Properties predicted by machine learning for possibly hypothetical materials (not calculations):

| crystal | method | remark | density (d) [g/cm3] |
|---|---|---|---|
| amorphous Ni77Al18Zr5 oxide | ML-r²SCAN+rVV10 | a learned potential made the glass | 5.12 |
| a-(Ta2O5)0.523(La2O3)0.211(Bi2O3)0.101(WO3)0.165 | ML-r²SCAN+rVV10 | a learned potential made the glass | 7.43 |
| a-P2O5 | ML-r²SCAN+rVV10 | a learned potential made the glass | 2.58 |
| amorphous Zr74Ti14Ge8La4 oxide | ML-r²SCAN+rVV10 | a learned potential made the glass | 5.27 |
| a-Zn37Ge29S34 | ML-r²SCAN+rVV10 | a learned potential made the glass | 4.32 |
| amorphous Hf58Ca33Mo9 alloy | ML-r2SCAN | a learned potential made the glass | 7.87 |
| amorphous Zr67Mo23Hf10 alloy | ML-r2SCAN | a learned potential made the glass | 7.89 |
| a-Ge4As23Te7Se66 | ML-r²SCAN+rVV10 | a learned potential made the glass | 4.46 |
| a-(In2O3)0.728(Ga2O3)0.214(ZrO2)0.058 | ML-r²SCAN+rVV10 | a learned potential made the glass | 6.53 |
| a-Mg14Te53Se33 | ML-r²SCAN+rVV10 | a learned potential made the glass | 5.10 |
| amorphous Si56Hf44 oxide | ML-r²SCAN+rVV10 | a learned potential made the glass | 5.08 |
| amorphous Ni54Nb46 alloy | ML-r2SCAN | a learned potential made the glass | 8.81 |
| a-(TiO2)0.52(GeO2)0.4(MgO)0.08 | ML-r²SCAN+rVV10 | a learned potential made the glass | 3.96 |
| a-(HfO2)0.81(Ga2O3)0.161(Ta2O5)0.03 | ML-r²SCAN+rVV10 | a learned potential made the glass | 8.43 |
| amorphous Si34Te44Se22 | ML-r²SCAN+rVV10 | a learned potential made the glass | 3.98 |
| amorphous Cu58Ba42 oxide | ML-r²SCAN+rVV10 | a learned potential made the glass | 5.52 |